Estimates for ideal, clean interfaces

ML-estimated r2SCAN+rVV10 predicts that PtTe<sub>2</sub>(0001) [P-3m1] grown on Pt(100) [Fm-3m] has a work of separation of 2.27 J/m².

ML-estimated r2SCAN+rVV10 gives Y<sub>2</sub>C<sub>3</sub>(100) [I-43d] grown on ZrTe(10-10) [P-6m2] a work of separation of 1.26 J/m².

ML-estimated r2SCAN+rVV10 gives NbRu(101) [P4/mmm] grown on BaNb<sub>4</sub>O<sub>6</sub>(100) [P4/mmm] a work of separation of 3.65 J/m².

ML-estimated r2SCAN+rVV10 predicts that WSi<sub>2</sub>(101) [I4/mmm] grown on Ge<sub>2</sub>As<sub>2</sub>Te<sub>5</sub>(0001) [P-3m1] (remark: this method failed a lab check: work of separation) has a work of separation of 0.9 J/m².